Surrogate-model predictions

According to ML-estimated r2SCAN+rVV10, the platinum(111)/antimony trioxide (100) (valentinite structure) interface (remark: this method failed a lab check: a work of adhesion's change between two substrates) has a work of separation of 0.9 J/m².

According to ML-estimated r2SCAN+rVV10, P4/mmm FeNi(101) on R-3c InF3(0001) (remark: this method failed a lab check: work of separation) has a work of separation of 1.29 J/m².